formula & space group & functional & result \\
\hline
La dissolved in Ag at 400 K & - & ML-r2SCAN meta-GGA & grain boundary segregation free energy -1.00 eV \\
monoclinic EuC$_2$O$_4$ & P2$_1$/c & ML-r2SCAN meta-GGA & conduction-band effective mass 3.8 m0 \\